Estimated by a model fitted to DFT

Q: What does ML-r2SCAN+rVV10 give for hexagonal Hf$_5$Al$_3$N(10-10) on orthorhombic YSi(001)?
A: The work of separation per unit area is 2.12 J m-2.

Task: estimate the ML-r2SCAN+rVV10 result for cubic Ti$_3$AlN(110) on tetragonal FePt(100).
Answer: work of separation per unit area 5.26 J m-2

Q: What does ML-r2SCAN+rVV10 give for P4/nmm Ta2Se(001) on P4/nmm TaMoN(001)?
A: The work of separation per unit area is 0.93 J m-2.

Task: estimate the ML-r2SCAN+rVV10 result for cubic VTc(111) on hexagonal WN(10-10).
Answer: work of separation per unit area 3.35 J m-2

Task: estimate the ML-r2SCAN+rVV10 result for tetragonal Ba$_4$Sb$_2$O(001) on rhombohedral IrF$_3$(10-14).
Answer: work of separation per unit area 2.3 J m-2

Q: What does ML-r2SCAN+rVV10 give for P213 PtAl(110) on Ia-3 Sc2O3(110) (remark: this method failed a lab check: work of separation)?
A: The work of separation per unit area is 2.13 J m-2.

Task: estimate the ML-r2SCAN+rVV10 result for P-3m1 Ti2O(01-11) on P6/mmm SrPd5(10-10).
Answer: work of separation per unit area 4.12 J m-2

Task: estimate the ML-r2SCAN+rVV10 result for Fm-3m LaTe(100) on P3121 IrGe4(10-11).
Answer: work of separation per unit area 1.63 J m-2